# Values estimated by a neural network for known or invented materials

C2NbZr (R-3m, no. 166)
functional: ML-DFT-PBEsol
ρ(300 K): 18.2 μΩ-cm

Al2O20Si11Sr (R3, no. 146)
functional: ML-r2SCAN, quasi-harmonic to first order
direction-averaged linear expansion coefficient αL(300 K) computed with the r2SCAN functional: 2.4 ppm/°C

Cu-W-Ni amorphous alloy (30 at.% W and 25 at.% Ni, balance Cu)
functional: ML-DFT (r2SCAN)
remark: a learned potential made the glass
mass per unit volume: 12.94 g cm⁻³

ScAs–O-terminated diamond (110) interface
functional: ML-r2SCAN with HSE06 band edges
remark: this method failed a lab check
φBn: 3.50 eV